MgIn/Ge (110) metal-semiconductor junction / ML-r²SCAN / interfacial energy σ 0.46 J m-2
Lu₃Si₅/O-terminated diamond (001) metal-semiconductor junction / ML-r2SCAN with HSE06 band edges (remark: this method failed a lab check) / n-type Schottky barrier height 3.16 eV